Surrogate-model predictions

Crystal	Space group	Case	Theory	Remark	Result
zircon, ZrSiO4	-	Lu at a site normally held by Si next to Ga substituting for Zr	ML-estimated HSE06	shallow levels aren't counted	thermodynamic 0/-1 level above the valence band 1.13 eV
4H-SiC	-	first-neighbour pair formed by substitutional N on the C site and Te substituting for Si	surrogate HSE06	shallow levels aren't counted	transition level above valence band (+3/+2) 0.92 eV
β-Si3N4	-	1NN complex of the In-on-Si substitution with Ca occupying one Si site	ML-HSE06	shallow levels aren't counted	transition level above valence band (-2/-3) 2.62 eV
rutile GeO2	-	S_O-F_i pair	estimated HSE06	shallow levels aren't counted	ε(+5/+3) referenced to the valence band edge 0.34 eV
bulk 2H-MoS2	-	Re_Mo-Si_Mo complex	surrogate HSE06	shallow levels aren't counted	0/-1 level relative to the VBM 0.34 eV
3C-GaP	-	first-neighbour pair formed by the Mn_i defect and Re occupying one Ga site	ML-predicted HSE06	shallow levels aren't counted	thermodynamic charge transition level (+3/+2) from the valence band 0.06 eV
hexagonal GaN	-	substitutional Ag on the Ga sublattice paired with C in place of one N atom	ML-estimated HSE06	shallow levels aren't counted	position of the -2/-3 level above the VBM 3.06 eV
wurtzite BeO	-	Mo on Be's site next to interstitial K	ML-predicted HSE06	shallow levels aren't counted	location of ε(+3/+2) above the valence band edge 3.2 eV
anatase TiO2	I41/amd	complex of Sb at a site normally held by Ti and As at a site normally held by O at nearest-neighbour separation	surrogate HSE06	shallow levels aren't counted	+2/0 level relative to the VBM 2.33 eV
diamond	-	F substituting for C immediately neighbouring a single N atom replacing C	ML-predicted HSE06	shallow levels aren't counted	thermodynamic +1/0 level above the valence band 1.62 eV
cubic Y2O3	Ia-3	one Be atom in an interstitial position immediately neighbouring S substituting for O	surrogate HSE06	shallow levels aren't counted	+4/+2 charge-state transition energy above the VBM 1.14 eV
Hf0.5Zr0.5O2 in hafnia's polar orthorhombic form, with Hf and Zr in alternate (001) planes	-	complex of P replacing an O atom and substitutional Sr on the Zr sublattice	ML-predicted HSE06	shallow levels aren't counted	ε(+1/-1) referenced to the valence band edge 2.86 eV
orthorhombic Si2N2O	-	Mn on Si's site next to O on N's site	estimated HSE06	shallow levels aren't counted	0/-1 thermodynamic level (from VBM) 2.99 eV
zinc-blende SiGe	F-43m	Sn substituting for Ge and one Zn atom in place of a host Ge atom on neighbouring sites, an ordered alloy	surrogate HSE06	shallow levels aren't counted	(-1/-2) level measured from the valence band maximum 0.15 eV
monoclinic ZrO2	P21/c	complex of Hf replacing a Zr atom and a Co_i interstitial	ML-predicted HSE06	shallow levels aren't counted	ε(+2/+1) referenced to the valence band edge 2.68 eV
polar orthorhombic HfO2	-	Sn-on-Hf substitution in the first coordination shell of Y occupying one Hf site	estimated HSE06	shallow levels aren't counted	(+1/0) level measured from the valence band maximum 0.49 eV